Rough figures, taken from calculations and perturbed at random

1. Hf0.5Zr0.5O2 in hafnia's polar orthorhombic form, with Hf and Zr in alternate (001) planes, Ti_Hf substitution: approximate HSE06 transition level above valence band (-1/-2) 5.3 eV
2. monoclinic ZrO2 (P21/c), substitutional Sr on the Zr sublattice next to a H interstitial: approximate HSE06 (remark: the host may rearrange around Sr_Zr–H_i(+2); a lower state of Sr_Zr–H_i(+2) may be missing; the host may rearrange around Sr_Zr–H_i(+1)) +2/+1 ionization level above the VBM 0.22 eV
3. monoclinic HfO2, Zr-on-Hf substitution as a nearest neighbour of an empty O lattice site: approximate HSE06 ε(+2/+1) above the valence band maximum 2.95 eV
4. α-Al2O3, complex of a C_O substitution and Mg on the Al site: approximate HSE06 (remark: the host may rearrange around C_O–Mg_Al(+3)) ε(+3/+2) − E_V 1.78 eV